Neural-network predictions for possibly hypothetical materials.

According to ML-r2SCAN+rVV10, C8H7N3O3 (Cc) has a hole mass of 7 m_e.